Predictions of a model fitted to DFT for possibly hypothetical materials (not simulated directly)

- R$\bar{3}$m Sb$_2$Te$_2$Se(0001) with a Fm$\bar{3}$m magnesium stannide (111) overlayer: ML-r²SCAN+rVV10 with HSE06 band edges E$_v$(film) - E$_v$(substrate) 0.8 eV
- I$\bar{4}$2m copper cadmium tin sulfide (001) with a F$\bar{4}$3m TiPtGe(100) overlayer: ML-r²SCAN+rVV10 with HSE06 band edges E$_v$(film) - E$_v$(substrate) 0.4 eV
- Fddd RuGa2(010) on Fd-3m Ge(110), fit 2: ML-r²SCAN+rVV10 with HSE06 band edges E$_v$(film) - E$_v$(substrate) 0.2 eV
- P4/nmm NaMgAs(001) with a P$\bar{3}$m1 lanthanum oxysulfide (0001) overlayer: ML-r²SCAN+rVV10 with HSE06 band edges E$_v$(film) - E$_v$(substrate) -2.0 eV
- I4/mcm SrS2(112) on Cmcm Sr2Ta2O7(010): ML-r²SCAN+rVV10 with HSE06 band edges E$_v$(film) - E$_v$(substrate) 3.5 eV
- Cmcm tin selenide (010) with a Fd$\bar{3}$m magnesium scandium sulfide (100) overlayer: ML-r²SCAN+rVV10 with HSE06 band edges E$_v$(film) - E$_v$(substrate) -2.3 eV
- R$\bar{3}$m RbLuO$_2$(10$\bar{1}$4) with a R3m germanium telluride (11$\bar{2}$0) overlayer: ML-r²SCAN+rVV10 with HSE06 band edges E$_v$(film) - E$_v$(substrate) 2.1 eV
- Fm-3m SrSe(100) on I-42d CuAlTe2(110): ML-r²SCAN+rVV10 with HSE06 band edges E$_v$(film) - E$_v$(substrate) -1.1 eV